Estimated by a model fitted to DFT

1. R-3m Bi(0001) on P63/mmc InSe(0001): ML-estimated r²SCAN+rVV10 (remark: this method failed a lab check: work of separation) ideal work of separation 0.26 J/m²
2. cubic Sr3SnO(100) on a cubic FeCo(110) substrate: ML-estimated r²SCAN+rVV10 ideal work of separation 2.06 J/m²
3. fluorite-type PtIn2(110) on an orthorhombic CaBr2(010) substrate: ML-estimated r²SCAN+rVV10 (remark: this method failed a lab check: work of separation) ideal work of separation 0.54 J/m²
4. trigonal Co2AlSi2(11-20) on a cubic RbBr(100) substrate: ML-estimated r²SCAN+rVV10 (remark: this method failed a lab check: work of separation) ideal work of separation 0.3 J/m²
5. hexagonal Na3P(0001) on a rhombohedral Bi2Se3(0001) substrate: ML-estimated r²SCAN+rVV10 ideal work of separation 0.48 J/m²
6. bcc K(110) on an orthorhombic ZrGe2(021) substrate: ML-estimated r²SCAN+rVV10 ideal work of separation 1.05 J/m²
7. cubic KCl(110) on a cubic SrO(100) substrate: ML-estimated r²SCAN+rVV10 ideal work of separation 0.4 J/m²
8. cubic TmMg(110) on an orthorhombic antiperovskite Sr3SiO(100) substrate: ML-estimated r²SCAN+rVV10 (remark: this method failed a lab check: work of separation) ideal work of separation 1.14 J/m²
9. CsCl-type ThTe(111) on a B2 PrMg(110) substrate: ML-estimated r²SCAN+rVV10 ideal work of separation 1.55 J/m²
10. tetragonal CoPt(001) on a fcc Cu(111) substrate: ML-estimated r²SCAN+rVV10 ideal work of separation 3.83 J/m²
11. P-6m2 MoC(11-20) on P42/mnm TaO2(101): ML-estimated r²SCAN+rVV10 ideal work of separation 4.07 J/m²
12. I4/mcm Ir3Si(110) on P-6m2 LiPd(0001): ML-estimated r²SCAN+rVV10 ideal work of separation 3.62 J/m²